Rough figures, taken from calculations and perturbed at random

monoclinic HfO2, La on Hf's site next to Zr on Hf's site
functional: approximate HSE06
remark: the host may rearrange around La_Hf(+2)
binding energy with the Fermi level at the host's own trapped hole's level: 0.36 eV

SiGe, ordered as zinc blende (the real alloy is random), missing silicon atom paired with a V_Si vacancy
functional: approximate HSE06
remark: v_Si–v_Si(-2) can rearrange into a lower defect; v_Si–v_Si can rearrange into a lower defect
binding energy for v_Si(-1) + v_Si(-1) → v_Si–v_Si(-2): 0.01 eV

zinc-blende GaP in F-43m, Si in place of one Ga atom paired with a Te_P substitution
functional: approximate HSE06
binding energy (attraction positive) for Si_Ga(+1) + Te_P(+1) + 2 e⁻ → Si_Ga–Te_P(0): 0.88 eV

diamond, Ga on interstitial sites [+1]
functional: approximate r2SCAN
migration enthalpy (along [0 1 1]): 3.61 eV

hafnon, HfSiO4, complex of a F_O substitution and substitutional silicon on the hafnium sublattice
functional: approximate HSE06
transition level above valence band (+1/0): 4.44 eV

wurtzite GaN, one P atom in place of a host N atom as a nearest neighbour of a vacancy left by a missing N atom
functional: approximate HSE06
binding energy (positive if they attract) (P_N(0) + v_N(0) → P_N–v_N(0)): 0.58 eV

diamond-cubic Ge in Fd-3m, Al on Ge's site next to B on Ge's site
functional: approximate HSE06
complex binding energy with E_F at mid-gap: -0.39 eV

α-Al2O3 in R-3c, N_O-Cu_i complex
functional: approximate HSE06
binding energy (positive if they attract) (N_O(-1) + Cu_i(+1) → N_O–Cu_i(0)): 0.96 eV

Ga2O3, Cu interstitial with charge +2, β-phase, unpaired electrons: 1
functional: approximate r2SCAN
diffusion barrier (along [0 1 0]): 0.1 eV

rutile TiO2, complex of substitutional F on the O sublattice and Mg on the Ti site
functional: approximate HSE06
remark: sensitive to the host's soft mode
pair binding energy (F_O(+1) + Mg_Ti(-2) → F_O–Mg_Ti(-1)): -0.3 eV

wurtzite AlN in P63mc, Y at a site normally held by Al directly beside an empty N lattice site
functional: approximate HSE06
transition level above valence band (+1/0): 3.91 eV

β-Si3N4, first-neighbour pair formed by B on the Si sublattice and one B atom in place of a host Si atom
functional: approximate HSE06
remark: the host may rearrange around B_Si–B_Si(+1); the host may rearrange around B_Si–B_Si(0)
ε(+1/0) above the valence band maximum: 0.98 eV

SiO2 in P3221, 0 state of the Zn interstitial, α-quartz
functional: approximate HSE06
activation energy for migration (along [0 0 1]): 0.17 eV

quartz-type GeO2, Y in place of one Ge atom beside F substituting for O
functional: approximate HSE06
remark: Y_Ge can rearrange into a lower defect
neutral binding energy: 5.02 eV

diamond cubic Si, B on Si's site next to interstitial C
functional: approximate HSE06
binding energy (positive if they attract) (B_Si(-1) + C_i(+1) → B_Si–C_i(0)): 2.11 eV

bixbyite In2O3, vacancy of In next to interstitial H
functional: approximate HSE06
remark: the host may rearrange around v_In–H_i(+2); the host may rearrange around v_In–H_i(+1)
ε(+2/+1) referenced to the valence band edge: 0.77 eV

cubic BN, N vacancy directly beside C at a site normally held by B
functional: approximate HSE06
remark: C_B–v_N can rearrange into a lower defect; v_N can rearrange into a lower defect
binding energy (positive if they attract) (C_B(+1) + v_N(0) → C_B–v_N(+1)): 1.77 eV

4H-SiC, beryllium in place of one silicon atom paired with magnesium at a silicon site
functional: approximate HSE06
-1/-2 thermodynamic level (from VBM): 1.06 eV

zinc-blende GaAs, As substituting for Ga immediately neighbouring a vacancy on the Ga sublattice
functional: approximate HSE06
remark: As_Ga–v_Ga can rearrange into a lower defect; v_Ga can rearrange into a lower defect
energy lowering upon pairing, As_Ga(+2) + v_Ga(-2) → As_Ga–v_Ga(0): 1.52 eV

bulk 2H-MoS2, F on S's site next to a vacancy of Mo
functional: approximate HSE06
-1/-2 level, VBM-referenced: 0.42 eV

hexagonal La2O3 in P-3m1, aluminum replacing a lanthanum atom next to an aluminum atom occupying a lanthanum site
functional: approximate HSE06
+1/0 level, VBM-referenced: 0.7 eV

YF3, interstitial Au atoms in charge state +3, orthorhombic
functional: approximate r2SCAN
migration barrier (in all three dimensions): 1.66 eV

Y3Al5O12 in Ia-3d, migration of interstitial S, garnet, charge +2
functional: approximate r2SCAN
migration energy (in all three dimensions): 1.19 eV

InGaZnO4 in P2/m, complex of Hf on the In site and a F interstitial, an ordered alloy
functional: approximate HSE06
remark: Hf_In–F_i can rearrange into a lower defect; F_i can rearrange into a lower defect
binding energy with the Fermi level at mid-gap: 0.27 eV